formula, space group, system, method, remark, result
ordered Ba0.75Sr0.25Cd2O3, C2, temperature: 300 K, ML-r2SCAN+rVV10, -, lattice thermal conductivity κl in the absence of isotopic disorder 1.83 W/mK
Cr2Ga2Mo3Ir6, Pmmm, -, ML-r2SCAN, -, bulk modulus K 266 GPa
Ag(001) on ZnGa2O4(001) (spinel structure), -, -, ML-r2SCAN+rVV10, this method failed a lab check, interfacial work of separation 0.99 J m-2
Lu4In9Sb2S11, P-1, (1-14) surface, ML-r2SCAN, -, E_vac − EF 4.25 eV
R-3m Ba3As2O8(01-12) on F-43m CdS(110), -, -, ML-r2SCAN+rVV10 with HSE06 band edges, -, barrier height for holes going from Ba3As2O8 to CdS -1.72 eV
"melt-quenched amorphous CaO-SiO2 (46 mol% SiO2, balance CaO)", -, -, ML-r2SCAN+rVV10, a learned potential made the glass, Young's modulus of elasticity 72 GPa
Ti4O5N2, I4cm, temperature: 300 K, ML-r2SCAN, -, lattice thermal conductivity κl in the absence of isotopic disorder 5.0 W/mK
ordered Ba0.875Ca0.125Hf0.375Zr0.625O3, R-3, -, ML-HSE06, -, clamped-ion dielectric permittivity ε(∞) 4.13
amorphous S15Ge13Se49Te23, -, -, ML-r2SCAN+rVV10, a learned potential made the glass, volumetric mass density 4.36 g/cm3
Na3Li2Ru3Rh2F25, C2/c, "(11-1)-oriented surface, from the bulk band edges", ML-HSE06, -, VBM depth below vacuum 8.99 eV
Cu(110)/ML MoSi2N4 junction, -, -, ML-r2SCAN+rVV10, -, unrelaxed W_sep 0.52 J m-2
BaMgF4(010)/MoO3(100) stack, -, -, ML-r2SCAN+rVV10, this method failed a lab check, interfacial work of separation 0.23 J m-2